Surrogate-model predictions:

[ML-DFT (r2SCAN)] Be2GeON2 [Cmm2]: static ε_r = 8.6
[ML-r2SCAN and r2SCAN+rVV10] SbSeBr (antimony selenobromide) [Pnma]: static ε_r = 51.8
[ML-hybrid DFT (HSE06)] AlGaP2 [R3m]: static ε_r = 10.0
[ML-r2SCAN+rVV10 and PBEsol+U] lutetium manganese telluride (Lu2MnTe4) [Fd-3m]: static ε_r = 14.1